Nb(110) [Im-3m]/PtO2(100) [Pnnm] Schottky contact by ML-r2SCAN+rVV10 with HSE06 band edges (remark: this method failed a lab check) => p-type Schottky barrier 1.18 eV
P42/mnm RuO2(100) on R-3m RbErS2(10-14) by ML-r2SCAN+rVV10 with HSE06 band edges (remark: this method failed a lab check; 4f levels left out) => p-type Schottky barrier 0.88 eV